Predictions of a model fitted to DFT for possibly hypothetical materials (not first-principles results):

Task: estimate the ML-r2SCAN+rVV10 with HSE06 band edges result for B1 LiH(100) on a cubic NaCl(100) substrate.
Answer: valence band offset of the film with respect to the substrate 2.66 eV

Task: estimate the ML-r2SCAN+rVV10 with HSE06 band edges result for rhombohedral AlF3(0001) on a cubic La2Hf2O7(110) substrate.
Answer: valence band offset of the film with respect to the substrate -4.63 eV

Q: What does ML-r2SCAN+rVV10 with HSE06 band edges give for orthorhombic BeSiN2(100) on a hexagonal In2Se3(10-10) substrate?
A: The valence band offset of the film with respect to the substrate is -1.26 eV.

Task: estimate the ML-r2SCAN+rVV10 with HSE06 band edges result for tetragonal PrOCl(001) on a β-Zr2N2S(0001) substrate (remark: 4f levels left out).
Answer: valence band offset of the film with respect to the substrate -2.17 eV

Task: estimate the ML-r2SCAN+rVV10 with HSE06 band edges result for cubic ZnAl2O4(111) on a hexagonal MoS2(0001) substrate, lattice match 2.
Answer: valence band offset of the film with respect to the substrate -0.13 eV

Task: estimate the ML-r2SCAN+rVV10 with HSE06 band edges result for trigonal GaPO4(10-12) on a tetragonal AgGaS2(101) substrate, lattice match 2.
Answer: valence band offset of the film with respect to the substrate -3.02 eV

Task: estimate the ML-r2SCAN+rVV10 with HSE06 band edges result for orthorhombic Sr2Sn(001) on a cubic Si(110) substrate.
Answer: valence band offset of the film with respect to the substrate 0.40 eV

Task: estimate the ML-r2SCAN+rVV10 with HSE06 band edges result for NaCl-type NaI(110) on a half-Heusler TmNiSb(110) substrate (remark: 4f levels left out).
Answer: valence band offset of the film with respect to the substrate -3.51 eV

Q: What does ML-r2SCAN+rVV10 with HSE06 band edges give for Fm-3m LiI(110) on Fd-3m C(100)?
A: The valence band offset of the film with respect to the substrate is -0.17 eV.

Task: estimate the ML-r2SCAN+rVV10 with HSE06 band edges result for Fm-3m CsF(100) on P42/nmc ZrO2(100), fit 2.
Answer: valence band offset of the film with respect to the substrate -1.94 eV

Q: What does ML-r2SCAN+rVV10 with HSE06 band edges give for tetragonal Ba3SiO5(112) on a tetragonal Dy2O2Te(103) substrate (remark: 4f levels left out)?
A: The valence band offset of the film with respect to the substrate is -1.36 eV.

Task: estimate the ML-r2SCAN+rVV10 with HSE06 band edges result for P213 FeSi(100) on Cm B4C(010).
Answer: valence band offset of the film with respect to the substrate 0.70 eV